Properties predicted by machine learning for materials that may not exist (not first-principles results)

At the ML-HSE06 + spin-orbit coupling level, GaSb<sub>0.75</sub>As<sub>0.25</sub>/Al<sub>0.6875</sub>In<sub>0.3125</sub>As, strained to InP<sub>0.6875</sub>Sb<sub>0.3125</sub> (001) (remark: this method failed a lab check) shows a conduction-band edge of In<sub>0.3125</sub>Al<sub>0.6875</sub>As above that of GaAs<sub>0.25</sub>Sb<sub>0.75</sub> of 0.23 eV.
At the ML-HSE06 + spin-orbit coupling level, Ga<sub>0.625</sub>Al<sub>0.375</sub>P/AlP, strained to GaAs (001) (remark: this method failed a lab check) shows a conduction-band edge of AlP above that of Al<sub>0.375</sub>Ga<sub>0.625</sub>P of -0.26 eV.
According to ML-HSE06 + spin-orbit coupling, In0.625Al0.0625Ga0.3125P/In0.125Ga0.875As on GaAs(110) (remark: this method failed a lab check) has a conduction-band edge of In<sub>0.125</sub>Ga<sub>0.875</sub>As above that of In<sub>0.625</sub>Al<sub>0.0625</sub>Ga<sub>0.3125</sub>P of -0.23 eV.
At the ML-HSE06 + spin-orbit coupling level, GaAs/Al<sub>0.75</sub>In<sub>0.25</sub>Sb, strained to GaSb (001) (remark: this method failed a lab check) shows a conduction-band edge of In<sub>0.25</sub>Al<sub>0.75</sub>Sb above that of GaAs of 1.20 eV.